Rough figures, taken from calculations and perturbed at random.

The value we adopt for the approximate HSE06 transition level above valence band (-1/-3) of the (Sr_{Hf}–H_{i}) defect complex in ordered Hf0.5Zr0.5O2 (Pc, no. 7, an ordered alloy) is about 4.18 eV.
Estimated unrelaxed work of separation for the single-layer Sb2Te3/NiSi2 (111) interface (approximate r2SCAN+rVV10): 0.85 J/m².
Note on a vacancy of Ga next to a vacancy of O in beta-Ga2O3 (C2/m) (remark: v_Ga–v_O can rearrange into a lower defect): metastable transition level below conduction band (+1/0) with approximate HSE06 is about 3.23 eV.
The approximate r2SCAN number for the top of the highest hop in which the guest moves of diffusion of the Si_{Al}-V_{Al} complex in corundum alumina (R-3c, no. 167, -2 charge state) is 1.97 eV.
The segregation energy (from the interior of GaN) that approximate r2SCAN assigns to O_N at the Al0.25Ga0.75N/GaN(0001) interface (0.95×10¹⁴ per cm²) is about 0.06 eV.
Property: segregation energy (from the interior of Si); system: substitutional Mg on Ge or Si sites at the Si0.75Ge0.25/Si(001) interface (1.69×10¹⁴ per cm²) (remark: the alloy is an ordered stand-in); approximate r2SCAN value: -0.27 eV.
Modelling the (O_{N}–V_{Si}) defect complex in Si2N2O (disilicon dinitride oxide) (Cmc2_1, no. 36) (remark: O_N–v_Si can rearrange into a lower defect) with approximate HSE06, one finds that the transition level above valence band (0/-1) is 1.76 eV.
What does approximate r2SCAN+rVV10 with HSE06 band edges give for the electron barrier of Imm2 Cu2SnTe3(101) on P-3m1 Rb2PtC2(10-10) (remark: this method failed a lab check: a barrier's change between two metals on one substrate)? 1.24 eV.
